Wherever a method is named below, the value is a machine-learned estimate of what it would give, not a calculation or measurement. Some random noise has been added.

The ML-estimated HSE06 binding energy (positive if they attract) (between neutral defects) for the H_Se–Ti_Zn complex in zinc blende ZnSe (F-43m, #216) is about 1.19 eV.
The association energy for neutral pair from neutral constituents (energy released on pairing) obtained with ML-estimated HSE06 for Pd on Ge's site next to interstitial H in zinc-blende SiGe (F-43m, an ordered alloy) is 2.02 eV.
Density functional theory with ML-estimated r²SCAN puts the solute segregation energy (energy with the dopant at its preferred interface site less that with it in the semiconductor) for zinc substituting for Si where titanium trialuminide meets silicon(111) (remark: an idealized interface) at about -2.1 eV.
Checked the ML-estimated r²SCAN segregation energy (best interface site versus semiconductor bulk, negative values favour pile-up) for tin on a host lattice site at the interface of scandium dodecaboride on silicon(001) (remark: an idealized interface) and got -0.66 eV.
For a layer of cobalt(0001) on a substrate of N-terminated molybdenum mononitride (11-20) with boron at a dose of 4.5e14 cm^-2 sandwiched between them (remark: this method has passed no lab check, and failed one on pairs that react), the relaxed work of separation at the ML-estimated r²SCAN+rVV10 level of theory is 2.80 J/m².
According to ML-estimated HSE06, the incremental binding energy (separate cluster and interstitial minus the combined complex, all neutral) for the defect in diamond-cubic Ge (Fd-3m) made by adding the chlorine interstitial to the dopant-decorated vacancy As3V equals 2.68 eV.
Note on zinc at a site normally held by Si sitting between the YGe (CrB type) film and the silicon(110) surface (remark: an idealized interface): solute segregation energy (energy with the dopant at its preferred interface site less that with it in the semiconductor) with ML-estimated r²SCAN is about -1.6 eV.
For ruthenium(0001) on baddeleyite-structured hafnium oxide (001) with chlorine at 1/3 monolayer coverage trapped beneath the film (remark: this method failed a lab check: a work of adhesion's change between two substrates), the work of adhesion (energy per area to part the interface into relaxed surfaces, leaving the impurity where the energy is lower) expected from ML-estimated r²SCAN+rVV10 is 0.4 J/m².
For a film of CuPd(110) on vanadium nitride (001) with 8.0e14 fluorine atoms per square centimetre at the interface (remark: not checked against measurements), the relaxed separation work (lower of the values for leaving the impurity on the film or on the substrate) at the ML-estimated r²SCAN level of theory is about 0.6 J/m².
The ML-estimated HSE06 number for the binding energy (positive if they attract) (between neutral defects) of Al_In–v_In in InP is 0.3 eV.
Based on ML-estimated r²SCAN+rVV10, the work of separation after relaxation for the interface between cobalt(0001) and tungsten trioxide (001) containing an amount of oxygen equivalent to 0.24 ML (remark: this method failed a lab check: a work of adhesion's change between two substrates) is estimated at 0.9 J/m².
Next is the indium(101)/baddeleyite-structured zirconia(111) interface after the addition of an amount of sulfur equivalent to 1/2 ML (remark: this method failed a lab check: a work of adhesion's change between two substrates), where ML-estimated r²SCAN+rVV10 puts the separation energy per unit area (after relaxation, impurity kept on the side that minimizes the energy) at about 0.7 J/m².
